# Output of a DFT surrogate for possibly hypothetical materials (not first-principles results)

AgCr2S4 [Fd-3m], neutral Cr vacancy, Cr-rich
functional: ML-r²SCAN+rVV10
formation energy E$_f$: 4.89 eV

Sc$_6$AlCu$_4$Ag$_3$S$_{14}$ [Pnnm], neutral sulfur vacancy, S-rich
functional: ML-DFT (r2SCAN)
formation energy E$_f$: 2.67 eV